ML estimates for possibly hypothetical materials (not calculations).

[ML-r2SCAN+rVV10] AuRb₂Te₂ (Immm, no. 71): F_vib(1000 K) = -599 meV/atom
[ML-r²SCAN] AgIr₃Sr₂Ge₄ (Pmc2₁, no. 26): atomisation energy per atom including spin-orbit effects = 4.60 eV/atom
[ML-r²SCAN] Sc₈NiB₈Pd₂₄Ru₂ (P3, no. 143): imaginary dielectric function ε_2 (interband only) at 1.25 eV = 30.2
[ML-r2SCAN+rVV10] TaSb3O8 (P-1): magnetic moment = 0.000 μ_B/atom
[ML-r²SCAN] Pd₃PtMgLa (Pmma, no. 51): real part of the dielectric constant at a wavelength of 633 nm = -1.3
[ML-r2SCAN shifted to the HSE06 gap] In₁₂Bi₂Ba₆O₂₇ (R3, no. 146): Abbe no. = 20.5
[ML-r2SCAN+U] Cu₃Co₃Fe₂Tl₃F₂₄ (P-31c, no. 163): pressure derivative of the band gap = -60 meV/GPa
[ML-r²SCAN] Ce₄C₂BiS (P-6m2, no. 187): spectral width of the indefinite-permittivity range = 0.000 eV
[ML-r2SCAN+U] Nb₂Ti₂ZnCu₂O₁₂ (P1, no. 1): highest magnetic moment on any atom = 0.71 μ_B
[ML-r2SCAN+rVV10] a-(ZrO₂)₀.₉₇₄(B₂O₃)₀.₀₂₆ (remark: a learned potential made the glass): average bond length d_avg = 2.116 angstrom
[ML-r2SCAN+rVV10] Cu(001) on a Pd-ended PdCoO₂(0001) substrate: equilibrium interface separation d_eq = 2.07 angstrom
[ML-r2SCAN+rVV10] K2O (Fm-3m): F_vib(100 K) = 27.0 meV/atom
[ML-r²SCAN] SnLa₄PSe₂ (P2/m, no. 10): bulk modulus B = 64 GPa
[ML-r²SCAN] Co₃B₂ (C2/m, no. 12): absolute spin polarisation at the Fermi level = 26.1 %
[ML-r²SCAN] Pd5Mg2In (Pbam): quasi-static Q_LSPR (−ε_1/ε_2) at 633 nm = 0.65
[ML-r²SCAN] BiCu₂Co₂Sb₃ (P-3m1, no. 164): highest phonon frequency ω_max = 251 cm^-1
[ML-r2SCAN+rVV10] Ge₄Mo₂Se₇S₇ (Cc, no. 9): C11 = 52 GPa
[ML-r²SCAN] Ga₃RuY₂ (R-3m, no. 166): spectral width of the indefinite-permittivity range = 0.000 eV
[ML-r²SCAN] Ni₂Sr₂SbP (P-6m2, no. 187): θ_D = 295 K
[ML-r²SCAN] Ta₁₂Nb₃Ag₉Sb₆W₂ (R-3m, no. 166): elastic anisotropy index Aᵁ = 0.69
[ML-HSE06+SOC] GaSb/Al0.0625Ga0.9375Sb on In0.25Ga0.75P(001): estimated band gap E_g of GaSb = 0.409 eV
[ML-r2SCAN+rVV10] tetragonal HgCdTe₂(100) [zincblende (110)] on orthorhombic Bi₂GeO₅(100): interfacial dipole = -0.13 eV
[ML-r2SCAN+U] Sr2NiRhO5 (Cc): magnon energy bandwidth = 71 meV
[ML-r2SCAN+U] W₇SnGe₁₆O₄₈ (C2, no. 5): crystal density = 6.26 g cm⁻³
[ML-r2SCAN+rVV10] Sn₄B₃ (R-3m, no. 166): isochoric specific heat capacity (298 K) = 0.281 J g⁻¹ K⁻¹
[ML-r²SCAN] Ga₂MnSe₃O (P1, no. 1): energy difference from the first conduction band to the next with the same spin = 0.61 eV
[ML-r2SCAN+rVV10] Bi₂GeS₅ (P-1, no. 2): cohesive energy per atom = 3.46 eV/atom
[ML-r2SCAN shifted to the HSE06 gap] InYS₃ (R-3, no. 148): estimated offset of the absorption onset above the band gap = 0.226 eV
[ML-r²SCAN] Ga9Pd2PtRh6 (C2/m): largest principal value of ω_p = 5.52 eV
[ML-r²SCAN] SnNa₈O₆ (P6₃cm, no. 185): estimated smallest valence-to-conduction band separation at the same k-point = 2.13 eV
[ML-r²SCAN] Li₂ZnGeO₄ (lithium zinc germanate) (Pc, no. 7): zero-point energy = 75 meV/atom
[ML-r²SCAN] Cu₅Lu₅Sb₄Se₆ (P4, no. 75): zone-center wavenumber ν_LO of the highest longitudinal mode = 226 cm^-1